Machine-learning estimates, not calculations

Q: What does estimated HSE06 give for F at an interstitial site in the first coordination shell of substitutional B on the Mg site in B1 MgO?
A: The fixed-charge binding energy for B_Mg(+1) + F_i(+1) → B_Mg–F_i(+2) is 0.9 eV.

Task: estimate the surrogate HSE06 result for the F_O-Zn_Zr complex in monoclinic ZrO2 [P21/c].
Answer: stabilization energy of the pair in F_O(+1) + Zn_Zr(-2) → F_O–Zn_Zr(-1) 0.91 eV

Q: What does surrogate HSE06 give for a complex of Ni substituting for Al and Ba substituting for Al at nearest-neighbour separation in wurtzite AlN?
A: The equilibrium binding energy at the conduction band's bottom is -0.51 eV.

Q: What does ML-predicted HSE06 give for Mo on Ga's site next to N on O's site in monoclinic Ga2O3?
A: The binding energy (positive if they attract) (Fermi level at the host's own trapped hole's level) is -3.26 eV.

Task: estimate the ML-predicted HSE06 result for the Be_Hf substitutional defect in the first coordination shell of a single Al atom replacing Si in zircon-type HfSiO4.
Answer: binding energy at E_F = the conduction band's bottom -0.45 eV

Task: estimate the ML-estimated HSE result for vanadium at an interstitial site next to O at an interstitial site in Si (silicon).
Answer: binding energy (positive if they attract) (O_i(0) + vanadium_i(+2) → O_i–vanadium_i(+2)) 0.58 eV

Q: What does ML-HSE06 give for Sn occupying one C site and an interstitial C atom side by side in 4H-SiC?
A: The energy lowering upon pairing, Sn_C(+1) + C_i(+2) → Sn_C–C_i(+3) is 1.02 eV.

Task: estimate the ML-HSE06 result for the Na_i defect and a single Co interstitial on neighbouring sites in polar orthorhombic HfO2.
Answer: binding energy for E_F pinned at mid-gap -0.05 eV

Q: What does ML-estimated HSE06 give for the C_O substitutional defect and the Sc_In substitutional defect on neighbouring sites in bixbyite In2O3?
A: The energy lowering upon pairing, C_O(+6) + Sc_In(0) → C_O–Sc_In(+6) is 0.45 eV.

Q: What does estimated HSE06 give for an As_Cu substitution paired with Fe on the Cu site in cuprite (Cu2O)?
A: The pair binding energy for a Fermi level at mid-gap is 0.32 eV.

Task: estimate the surrogate HSE06 result for an extra, interstitial Li atom beside interstitial Cl in θ-Al2O3 [C2/m].
Answer: binding energy (positive if they attract) (Fermi level at mid-gap) 0.33 eV

Task: estimate the ML-estimated HSE06 result for one Sb atom in place of a host La atom with substitutional Nb on the La site as its nearest neighbour in rhombohedral perovskite LaAlO3.
Answer: binding energy (positive if they attract) (Nb_La(-1) + Sb_La(-2) → Nb_La–Sb_La(-3)) 0.45 eV